Ni₁₂GeC₅ in Immm, no. 71
functional: ML-r²SCAN
interband ε2 (2 eV): 17

Ni-Ru-Cu compound NiRu₃Cu₄ in I4mm, no. 107
functional: ML-r²SCAN
interband ε2 (2 eV): 33

TiMnNb₄O₄ (titanium manganese niobium oxide) in Immm, no. 71
functional: ML-r²SCAN
interband ε2 (2 eV): 21

Ga-Zr-Ru-Al compound GaZrRuAl in P4mm, no. 99
functional: ML-r²SCAN
interband ε2 (2 eV): 26